Neural-network predictions for real and hypothetical materials

crystal	functional	remark	static relative permittivity
non-crystalline Se$_{0.87}$Te$_{0.08}$Ag$_{0.05}$	ML-r2SCAN	a learned potential made the glass	13.5